At the ML-r2SCAN level, MnNi9Pd2 [No. 156] shows a predicted bandgap energy of 0.00 eV. According to ML-r2SCAN+rVV10, a (100)-oriented surface of Er2AlS [No. 63] has a surface formation energy of 1.26 J m⁻². At the ML-r2SCAN level, CaEu2Cu14As6 [No. 166] shows a predicted bandgap energy of 0.00 eV. According to ML-r2SCAN, a (112)-oriented surface of MgTaLa2 [No. 139] has an E_vac − E_F of 3.16 eV.